Values estimated by a neural network (not calculations).

[ML-r2SCAN, from the Fermi surface] monoclinic Pr6Co9Cu2Si18Ni3 (Pm, No. 6): mean plasma frequency = 2.88 eV